Neither calculated nor measured, every value below is a machine-learned model's estimate of what the named method would find. Some random noise has been added.

ML-r2SCAN+rVV10 predicts the relaxed work of adhesion for In(101) bonded to BaF2(111) with 6.1 Al atoms per square nanometre in between (remark: this method failed a lab check: a work of adhesion's change between two substrates) to be 0.80 J/m2.
If you need the relaxed film-substrate work of separation for CuAu(101) in contact with YOF(0001) across an interface containing 8.1 atoms of Mn per square nanometre (remark: not checked against measurements), ML-r²SCAN gives 0.5 J/m2.
The predicted minimum segregation energy (interface minus semiconductor interior, at the most favourable site) for Au (fcc) on Ge(111) with the Fe interstitial at the interface (remark: an idealized interface), using ML-r²SCAN, is -1.8 eV.
As for a Co interstitial defect neighboring Al incorporated on the Ge sublattice in zincblende Si₀.₅Ge₀.₅ (an ordered alloy), the pair binding energy for neutral pair from neutral constituents (energy released on pairing) with ML-HSE06 comes out at 1.2 eV.
The value we adopt for the ML-r²SCAN bulk-to-interface transfer energy (dopant energy at the best interface site minus that in the semiconductor) of an extra C atom between lattice sites where Sb (arsenic type) meets Si(001) (remark: an idealized interface) is -0.9 eV.
The ML-r²SCAN result for the relaxed separation work of Bi(0001) deposited over 1.3e15 N atoms per square centimetre on Ta2C(01-12) (remark: not checked against measurements) is 0.2 J/m2.
The E_bind for neutral pair from neutral constituents (energy released on pairing) that ML-HSE06 assigns to a pair made of a P dopant on a Cd site and a S dopant on a Te site (PCd–STe) in zinc-blende cadmium telluride is about 0.6 eV.
The ML-r²SCAN result for the interface segregation energy (lowest-energy interface site minus semiconductor bulk site) of Ti at an interstitial site at the Pt2Si/Si(111) interface (remark: an idealized interface) is -2.1 eV.
We report the ML-HSE06 association energy for neutral defects (energy released on pairing) for a hafnium–tungsten defect pair (Hfᵢ–W_Si) in zinc-blende SiGe (atomically ordered alloy) as about 1.91 eV.
